Surrogate-model predictions

Compound, Space group, Functional, Elastic constant (C33) [GPa]
Ca2Cu4PSi3, "P4mm, no. 99", ML-r2SCAN, 177
CoPd6Rh, "P4/mmm, no. 123", ML-r2SCAN, 243
Al11CoLa, "C2/m, no. 12", ML-r2SCAN, 145
Tb5Mg26ScSn2, I4/mmm, ML-r2SCAN, 69
LaNiAu2, Cmcm, ML-r2SCAN, 151
Ba4CuRh, "P2/m, no. 10", ML-r2SCAN+rVV10, 21
FrNaTb2Se4, R-3m, ML-r2SCAN+rVV10, 72
Au2Ca4Pd, "R-3m, no. 166", ML-r2SCAN, 66
SrRu2Bi2, P4/nmm, ML-r2SCAN, 130
CrP2V2, "P6_3mc, no. 186", ML-r2SCAN, 244
AuNi2Sr, "R3m, no. 160", ML-r2SCAN, 111
CHf3Hg2, "Immm, no. 71", ML-r2SCAN+rVV10, 215
Cu2RhSc4Sn, "R-3m, no. 166", ML-r2SCAN, 171
FeIr6Ru, "P4/mmm, no. 123", ML-r2SCAN, 546
N4SnTi5Zr, "R32, no. 155", ML-r2SCAN, 334
Ca2GeO6Sb, "P2_1/m, no. 11", ML-r2SCAN, 258